At the ML-r2SCAN+rVV10 level, YK3As6Se12 in P-3, trigonal shows a r2SCAN-BTE orientationally averaged lattice thermal conductivity at room temperature in the isotopically pure limit of 0.50 W/mK.

At the ML-r2SCAN+D4 level, Cd2Zn9MgS4O8 in I4/mmm, tetragonal shows a r2SCAN-BTE orientationally averaged lattice thermal conductivity at room temperature in the isotopically pure limit of 4.4 W/mK.

According to ML-r2SCAN+rVV10, C12H13NO8 in P-1 (temperature: 300) has a r2SCAN-BTE orientationally averaged lattice thermal conductivity at room temperature in the isotopically pure limit of 1.48 W/mK.

At the ML-r²SCAN level, Fe2Mo8O27 in C2221 (at 300 K) shows a phonon thermal conductivity of the isotopically pure crystal of 1.08 W/mK.

At the ML-r2SCAN+rVV10 level, Li4ThSe4 in C2/m (at 300 K) shows a phonon thermal conductivity of the isotopically pure crystal of 2.90 W/mK.

At the ML-r2SCAN+rVV10 level, Fr2Mg3S4 (francium magnesium sulfide) in Ibam, orthorhombic (at 300 K) shows a phonon thermal conductivity of the isotopically pure crystal of 1.58 W/mK.

According to ML-r2SCAN+rVV10, NbAg3Te2Mo3S9 in Cmm2, orthorhombic (at 300 K) has a phonon thermal conductivity of the isotopically pure crystal of 3.4 W/mK.

At the ML-r²SCAN level, Na4In18W3O40 (sodium indium tungsten oxide) in P-1, triclinic (at 300 K) shows a phonon thermal conductivity of the isotopically pure crystal of 1.97 W/mK.

According to ML-r²SCAN, calcium pyrotantalate in P-1, triclinic (at 300 K) has a phonon thermal conductivity of the isotopically pure crystal of 2.59 W/mK.

At the ML-r2SCAN+U level, ZrZn3Sn2O9 in P4/mmm (at 300 K) shows a phonon thermal conductivity of the isotopically pure crystal of 7.8 W/mK.

According to ML-r2SCAN+rVV10, CdCs2GeTe4 in Fddd, orthorhombic has a r2SCAN-BTE orientationally averaged lattice thermal conductivity at room temperature in the isotopically pure limit of 0.32 W/mK.

At the ML-r²SCAN level, Sr24ZrTi7O40 (strontium zirconium titanium oxide) in I-4m2, tetragonal shows a r2SCAN-BTE orientationally averaged lattice thermal conductivity at room temperature in the isotopically pure limit of 1.99 W/mK.

According to ML-r²SCAN, α-aluminium arsenate has a r2SCAN-BTE orientationally averaged lattice thermal conductivity at room temperature in the isotopically pure limit of 4.6 W/mK.

According to ML-r²SCAN, Sn2Ba2SbAs3 in C2, monoclinic has a r2SCAN-BTE orientationally averaged lattice thermal conductivity at room temperature in the isotopically pure limit of 0.68 W/mK.

At the ML-r2SCAN+rVV10 level, RhSeBr in C2/m, monoclinic (at 300 K) shows a phonon thermal conductivity of the isotopically pure crystal of 13.4 W/mK.

According to ML-r²SCAN, SrIrTaO6 (strontium iridium tantalum oxide) in P312, trigonal (at 300 K) has a phonon thermal conductivity of the isotopically pure crystal of 3.3 W/mK.

At the ML-r2SCAN+rVV10 level, InHg7S6Cl5 in P422, tetragonal (at 300 K) shows a phonon thermal conductivity of the isotopically pure crystal of 0.50 W/mK.

According to ML-r²SCAN, SrMg7O8 (strontium magnesium oxide) in P-6m2, hexagonal has a r2SCAN-BTE orientationally averaged lattice thermal conductivity at room temperature in the isotopically pure limit of 8.7 W/mK.

According to ML-r²SCAN, InB2N3 in Cc, monoclinic (at 300 K) has a phonon thermal conductivity of the isotopically pure crystal of 26.8 W/mK.

At the ML-r²SCAN level, Rb2Zn5As4 (rubidium zinc arsenide) in Cmcm, orthorhombic (temperature: 300) shows a r2SCAN-BTE orientationally averaged lattice thermal conductivity at room temperature in the isotopically pure limit of 1.46 W/mK.

According to ML-r²SCAN, CuSnF6 (copper tin fluoride) in P-1, triclinic (at 300 K) has a phonon thermal conductivity of the isotopically pure crystal of 3.9 W/mK.

At the ML-r2SCAN+rVV10 level, Cs3AgAu2As2 (cesium silver gold arsenide) in C2/m, monoclinic shows a r2SCAN-BTE orientationally averaged lattice thermal conductivity at room temperature in the isotopically pure limit of 0.58 W/mK.

According to ML-r²SCAN, Be2GeSiP4 in I-4, tetragonal (at 300 K) has a phonon thermal conductivity of the isotopically pure crystal of 81 W/mK.

At the ML-r2SCAN+rVV10 level, Cd2SeS in I-42d (temperature: 300) shows a r2SCAN-BTE orientationally averaged lattice thermal conductivity at room temperature in the isotopically pure limit of 6.7 W/mK.